Within ML-r2SCAN+rVV10 with HSE06 band edges, the Ru(10-11)–1L GeS interface (remark: this method failed a lab check) is found to have a Φ<sub>Bn</sub> of 0.79 eV.